Surrogate-model predictions

{"formula": "NaInSe₂(101̄4) on top of SrCl₂(110)", "xc": "ML-r²SCAN+rVV10", "work of separation [J/m²]": 0.38}
{"formula": "La₂Pd₂O₅(100) on top of BaSiO₃(001)", "xc": "ML-r²SCAN+rVV10", "work of separation [J/m²]": 0.94}
{"formula": "ZnAl₂O₄(100) on top of NaBr(100)", "xc": "ML-r²SCAN+rVV10", "work of separation [J/m²]": 0.89}
{"formula": "YGe₃(010) on top of CuInSe₂(101)", "xc": "ML-r²SCAN+rVV10", "remark": "this method failed a lab check: work of separation", "work of separation [J/m²]": 1.82}
{"formula": "HgCdTe₂(112) [zincblende (110)] on top of cubic PbTiO₃(110)", "xc": "ML-r²SCAN+rVV10", "work of separation [J/m²]": 0.39}
{"formula": "LiTl(100) on top of YPt₃(100)", "xc": "ML-r²SCAN+rVV10", "work of separation [J/m²]": 3.18}
{"formula": "BaAu₂P₄(001) on top of cubic ZnS(110)", "xc": "ML-r²SCAN+rVV10", "work of separation [J/m²]": 0.9}
{"formula": "Hf(101̄1) on top of IrSi(010)", "xc": "ML-r²SCAN+rVV10", "work of separation [J/m²]": 5.16}
{"formula": "R-3m PtCoO2(11-20) on R-3m PdCoO2(01-12)", "xc": "ML-r²SCAN+rVV10", "work of separation [J/m²]": 1.96}
{"formula": "TaSe₃(101̄) on top of Hf₅Ge₃(0001)", "xc": "ML-r²SCAN+rVV10", "work of separation [J/m²]": 2.46}
{"formula": "RbTbSe₂(0001) on top of MoSe₂(0001)", "xc": "ML-r²SCAN+rVV10", "work of separation [J/m²]": 0.26}
{"formula": "Cu₂SnS₃(010) on top of Ga₂Se₃(010)", "xc": "ML-r²SCAN+rVV10", "work of separation [J/m²]": 1.15}
{"formula": "NaMgF₃(101) on top of ZnGeN₂(010)", "xc": "ML-r²SCAN+rVV10", "work of separation [J/m²]": 1.42}
{"formula": "F-43m GaN(111)A on P63/mmc WS2(0001)", "xc": "ML-r²SCAN+rVV10", "work of separation [J/m²]": 0.59}
{"formula": "F-43m ZnS(100) on Pnma SrH2(100)", "xc": "ML-r²SCAN+rVV10", "work of separation [J/m²]": 1.26}
{"formula": "P-3m1 Ta2C(01-11) on Pna21 BeSiN2(100)", "xc": "ML-r²SCAN+rVV10", "remark": "this method failed a lab check: work of separation", "work of separation [J/m²]": 2.65}
{"formula": "MoSi₂(101) on top of hexagonal Si₃N₄(101̄0)", "xc": "ML-r²SCAN+rVV10", "remark": "this method failed a lab check: work of separation", "work of separation [J/m²]": 2.47}
{"formula": "ThNi₂(101̄0) on top of NiAl(110)", "xc": "ML-r²SCAN+rVV10", "work of separation [J/m²]": 3.83}
{"formula": "DyH₂(111) on top of InGaO₃(0001)", "xc": "ML-r²SCAN+rVV10", "remark": "this method failed a lab check: work of separation", "work of separation [J/m²]": 2.14}
{"formula": "Fm-3m Cs2TeCl6(111) on Fm-3m CaF2(111)", "xc": "ML-r²SCAN+rVV10", "work of separation [J/m²]": 0.27}
{"formula": "Cu₃Sn(100) on top of BaH₂(100)", "xc": "ML-r²SCAN+rVV10", "remark": "this method failed a lab check: work of separation", "work of separation [J/m²]": 1.25}
{"formula": "Zr(101̄0) on top of TiAl(101)", "xc": "ML-r²SCAN+rVV10", "work of separation [J/m²]": 3.53}
{"formula": "Ti₅Si₄(001) on top of MgSb₂O₆(100)", "xc": "ML-r²SCAN+rVV10", "remark": "this method failed a lab check: work of separation", "work of separation [J/m²]": 3.82}
{"formula": "LiGa(100) on top of NbRu(101)", "xc": "ML-r²SCAN+rVV10", "work of separation [J/m²]": 2.81}
{"formula": "NbIr₃(111) on top of B₁₃C₂(011̄5)", "xc": "ML-r²SCAN+rVV10", "work of separation [J/m²]": 4.44}
{"formula": "R32 Ni3S2(01-12) on Cmcm HfSi2(021)", "xc": "ML-r²SCAN+rVV10", "work of separation [J/m²]": 2.86}
{"formula": "IrAs₃(110) on top of CuInSe₂(110)", "xc": "ML-r²SCAN+rVV10", "work of separation [J/m²]": 1.24}
{"formula": "LaZn₅(101̄0) on top of ZrTe(101̄0)", "xc": "ML-r²SCAN+rVV10", "work of separation [J/m²]": 1.35}
{"formula": "hexagonal NbN(101̄1) on top of ZrGe(110)", "xc": "ML-r²SCAN+rVV10", "work of separation [J/m²]": 2.81}
{"formula": "NdRhO₃(100) on top of YScO₃(100)", "xc": "ML-r²SCAN+rVV10", "work of separation [J/m²]": 3.3}
{"formula": "Lu(101̄1) on top of AlTi₄N₃(0001)", "xc": "ML-r²SCAN+rVV10", "work of separation [J/m²]": 3.41}
{"formula": "SiO₂(100) (P4₁2₁2) on top of KZnF₃(110)", "xc": "ML-r²SCAN+rVV10", "work of separation [J/m²]": 2.23}